Provenance: each value below was estimated by a machine-learned model emulating the named method, and none was calculated or measured. Some random noise has been added.

As for B-terminated ReB₂(0001) coated with Pt(111), with 5.9 atoms of oxygen per square nanometre at the boundary (remark: this method has passed no lab check, and failed one on pairs that react), the relaxed work of separation with ML-estimated r2SCAN+rVV10 comes out at 1.9 J m-2.
Estimated relaxed work of separation (impurity left on the energetically preferred surface) for Nb(110) on LiF(110) with fluorine at a dose of 7.5e14 cm^-2 between them (remark: not checked against measurements) (ML-estimated r2SCAN): 0.7 J m-2.
Our ML-estimated HSE06 estimate of the pairing energy (neutral defects, > 0 is attractive) for substitutional vanadium on the Al site adjacent to substitutional Pt on the Al site in alpha-Al2O3 is about 0.6 eV.
For a system consisting of the Li_i-Cr_i complex in CaF2 (Fm-3m), the ML-estimated HSE06 association energy for neutral pair from neutral constituents (energy cost of separating the pair) is 0.0 eV.
Going by ML-estimated HSE06, the E_b (positive means attraction) for neutral pair from neutral constituents for a vacancy–Fe defect pair (V_Cu–Fe_Cu) in cuprite Cu₂O should be 1.7 eV.
The ML-estimated HSE06 value of the Eb (positive = bound) for neutral defects for Pt in an interstitial position paired with Ni in an interstitial position in bixbyite In2O3 (Ia-3, #206) is 1.7 eV.
Based on ML-estimated HSE06, the capture energy (drop in energy on adding one neutral interstitial to the neutral cluster) for the C2V complex in Si with an extra oxygen atom between lattice sites attached is estimated at 2.6 eV.
The ML-estimated HSE06 number for the binding energy Eb (energy cost of separating the pair) for neutral defects of F on Si's site next to interstitial Zr in diamond cubic Si (Fd-3m) is 3.1 eV.
Result for an interstitial scandium atom where VGe₂ (CrSi2 type) meets SiGe(110) (remark: an idealized interface), ML-estimated r2SCAN level, best-site segregation energy (interface minus semiconductor interior): -2.9 eV.
For the Ta(110)/WSi₂(101) boundary decorated with oxygen at an areal density of 5.6 nm^-2 (remark: this method has passed no lab check, and failed one on pairs that react), the ML-estimated r2SCAN+rVV10 work of separation is 1.8 J m-2.
Q: What is the ML-estimated HSE06 binding energy (positive if they attract) (between neutral defects) for the (Co_{Ge}–Ta_{Ge}) defect complex in diamond-cubic Ge (Fd3̄m, #227)? A: about 1.61 eV.
According to ML-estimated HSE06, the interstitial detachment energy (cost of moving the added interstitial far from the cluster, all species neutral) for Ge containing palladium at an interstitial site attached to a vacancy whose nearest neighbours include one S equals 3.3 eV.
Within ML-estimated HSE06, the binding energy for neutral pair from neutral constituents (> 0 is attractive) for a rhenium–manganese defect pair (Re_Ga–Mn_Ga) in monoclinic gallium oxide comes to 0.1 eV.
Within ML-estimated r2SCAN+rVV10, the relaxed work of separation (cost per unit area of detaching the film, with the impurity on the more favourable face) for the Ir(001)/IrO₂(101) interface after the addition of an amount of nitrogen equivalent to 0.80 ML (remark: this method has passed no lab check, and failed one on pairs that react) comes to 1.1 J m-2.
The ML-estimated r2SCAN value of the work of separation (relaxed, with the impurity staying on whichever surface gives the lower energy) for Pb(001) on Mo₂C(111) with sulfur at a dose of 2.7e14 cm^-2 where the two meet (remark: not checked against measurements) is about 0.75 J m-2.
In ML-estimated r2SCAN, the separation energy per unit area (after relaxation, impurity kept on the side that minimizes the energy) associated with Fe(110) on TiN(001) with an amount of nitrogen equivalent to 0.60 ML where the two meet (remark: not checked against measurements) is about 1.43 J m-2.
